* Si3WTe5 [No. 7]: ML-GW (G₀W₀@r²SCAN) predicted band gap 1.07 eV
* Bi3Mn2PS8 [No. 8]: ML-HSE06 hybrid DFT predicted band gap 1.47 eV
* LiScSeS [R3m]: ML-G0W0 with spin-orbit coupling predicted band gap 2.51 eV
* Zn4HfN4 [No. 58]: ML-HSE06 hybrid DFT predicted band gap 1.92 eV
* Mg2HgCdS4 [Pc]: ML-HSE06 hybrid DFT predicted band gap 2.78 eV
* YMgMnHg2S6 [No. 2]: ML-HSE06 hybrid DFT predicted band gap 0.82 eV
* Nd7Sc8ThO24 [No. 6]: ML-HSE06 hybrid DFT (remark: 4f levels left out) predicted band gap 0.56 eV
* Rb2Bi2USe6 [No. 12]: ML-HSE06 hybrid DFT predicted band gap 2.42 eV